* monolayer SnS/Mo (111) interface: ML-r²SCAN+rVV10 work of adhesion W$_{adh}$ for rigid separation 3.9 J/m2
* a-La–Si–Ti–O (26.84 at.% La, 10.21 at.% Si, 0.76 at.% Ti and 62.19 at.% O): ML-HSE06 (remark: a learned potential made the glass) estimated gap with tail states 5.2 eV
* a-Al$_{0.5}$Ti$_{0.5}$O$_{1.5}$N$_{0.17}$ deposited on 4H-SiC: ML-r²SCAN with hybrid band edges (remark: a learned potential made the glass; this method failed a lab check) conduction-edge offset (Al$_{0.5}$Ti$_{0.5}$O$_{1.5}$N$_{0.17}$ minus 4H-SiC) -0.2 eV
* a-Si–Al–Zr–O–N (26.9 at.% Si, 7.4 at.% Al, 4.7 at.% Zr, 34.1 at.% O and 26.8 at.% N): ML-r2SCAN (remark: a learned potential made the glass) low-frequency dielectric constant 9
* Cs$_{6}$Pb$_{6}$Ti$_{4}$Si$_{2}$O$_{21}$ (space group P-31m), strontium on the cesium site: an ML model of the study of a defect (r²SCAN, against HSE06's band edges, with one trapped carrier's self-interaction removed) (remark: further charges may be stable) E$_{f}$(defect) at E$_{F}$ = (E$_{V}$ + E$_{C}$)/2 for the most favorable chemical potentials 0.6 eV
* Ba4ZrSe6 (space group R-3c): ML-r²SCAN+rVV10 effective hole mass 1.3 m₀
* Se$_{2}$Be$_{3}$Zn (space group P6$_{3}$/mmc), (11-22) slab: ML-r2SCAN γ$_{surf}$ 0.3 J/m2
* NaCd4P3 (space group R-3m), (0001) surface: ML-r²SCAN+rVV10 γ$_{surf}$ 0.5 J/m2
* W$_{5}$Si$_{3}$–AlAs (001) interface: ML-r2SCAN specific interfacial energy 1.7 J/m2
* Ca$_{2}$HgO$_{2}$BrCl (space group Cm): ML-r2SCAN effective hole mass 2.9 m₀
* Bi$_{2}$SnS$_{4}$ (space group R-3m), (0001) slab, from the bulk band edges: ML-r²SCAN+rVV10 IP 6.0 eV
* TiO$_{2}$ (110) (P4$_{2}$/mnm)/Rh$_{2}$O$_{3}$ (001) (Pbcn): ML-r²SCAN+rVV10 with HSE06 band edges valence band offset E$_{v}$(TiO$_{2}$) − E$_{v}$(Rh$_{2}$O$_{3}$) -1.0 eV
* a-Si–La–Ta–O (15 at.% Si, 9.3 at.% La, 9 at.% Ta and 66.6 at.% O): an ML model of a learned potential dens. 5.0 g/cm^3
* Br solute in Pd at 450 K: ML-r2SCAN Gibbs energy of GB segregation -0.8 eV
* Na$_{2}$Pt$_{3}$Se$_{4}$ (space group Fmmm): ML-r2SCAN direction-averaged phonon thermal conductivity of the isotopically pure crystal at 300 K from the Boltzmann transport equation with r2SCAN 1.7 W/m·K
* SrTi$_{6}$O$_{13}$ (space group P-1), (110) slab: ML-r2SCAN IP 7.1 eV
* Mg$_{4}$In$_{5}$GePt$_{2}$ (space group P2/m), (001) slab: ML-r2SCAN electron work function 4.1 eV
* interface of PbSnO$_{3}$ with LaAl$_{x}$Sc$_{1-x}$O$_{3}$ (x = 0.25) on a (001) AgNbO$_{3}$ substrate: an ML model of a dielectric-dependent hybrid + SOC (remark: this method failed a lab check) conduction band offset E$_{c}$(LaAl$_{0.25}$Sc$_{0.75}$O$_{3}$) − E$_{c}$(PbSnO$_{3}$) 2.7 eV
* TaNi$_{9}$Si$_{2}$ (space group P4/mmm): ML-r2SCAN shear modulus G 110 GPa
* BaSrRu$_{2}$O$_{8}$ (space group R-3), (0001) slab, from the bulk band edges: ML-r2SCAN IP 4.7 eV
* ZnTaO3F (space group P-1): ML-HSE06 ε$_{∞}$ 3.3
* In$_{2}$O$_{3}$ (100) (Ia-3)/CuInS$_{2}$ (110) (I-42d): ML-r²SCAN+rVV10 with HSE06 band edges valence band offset E$_{v}$(In$_{2}$O$_{3}$) − E$_{v}$(CuInS$_{2}$) -2.0 eV
* NaLiHfCl$_{6}$ (space group P-31c): ML-r²SCAN+rVV10 effective hole mass 5 m₀
* Sc$_{3}$Co$_{4}$In (space group Im-3m), (110) slab: ML-r2SCAN electron work function 4.1 eV